Learned estimates of DFT results for materials that may not exist.

According to ML-HSE06 hybrid DFT, H in an interstitial position in CaN₆ (Fddd, No. 70) (remark: further charges may be stable) has an E(0/−1) - E_VBM of 2.92 eV.